Estimated by a model fitted to DFT

Task: estimate the ML-estimated DFT-HSE06 result for the Cd–Sn complex (Cd_Hf–Sn_Hf) in m-hafnium oxide (remark: shallow levels aren't counted).
Answer: transition level below conduction band (-2/-4) 0.83 eV

Q: What does ML-DFT-HSE06 give for the Ag–Cu complex (Ag_Si–Cu_i) in diamond cubic silicon?
A: The binding energy (positive if they attract) (Fermi level at the conduction band's bottom) is 1.25 eV.

Task: estimate the estimated DFT-HSE06 result for Cl on C's site next to interstitial Fe in 3C-SiC in F-43m.
Answer: binding energy (positive if they attract) (Cl_C(+2) + Fe_i(+1) → Cl_C–Fe_i(+3)) -0.24 eV

Task: estimate the surrogate DFT-HSE06 result for the Cu–K complex (Cu_i–K_i) in α-quartz silica.
Answer: binding energy (positive if they attract) (Fermi level at the valence band's top) -1.35 eV

Task: estimate the ML-predicted DFT-HSE06 result for the Be–Sn complex (Be_Al–Sn_Al) in w-aluminum nitride (remark: shallow levels aren't counted).
Answer: transition level above valence band (+1/0) 0.46 eV

Q: What does ML-predicted DFT-HSE06 give for C migration by the vacancy mechanism in ZrO2 in P42/nmc (tetragonal, on O's site, paired with a vacancy of O, charge 0)?
A: The migration barrier is 1.82 eV.

Q: What does ML-DFT-r2SCAN give for the Ni–vacancy pair moving on the Al sublattice in corundum alumina in R-3c (2- charge state)?
A: The migration barrier is 2.58 eV.

Q: What does surrogate DFT-HSE06 give for the Ca–Mg complex (Ca_Ga–Mg_Ga) in beta-gallium oxide in C2/m?
A: The binding energy (positive if they attract) (Ca_Ga(0) + Mg_Ga(0) → Ca_Ga–Mg_Ga(0)) is 0.55 eV.

Task: estimate the ML-DFT-HSE06 result for C on Ga's site next to interstitial F in wurtzite GaN in P63mc (remark: shallow levels aren't counted).
Answer: transition level above valence band (+1/0) 0.93 eV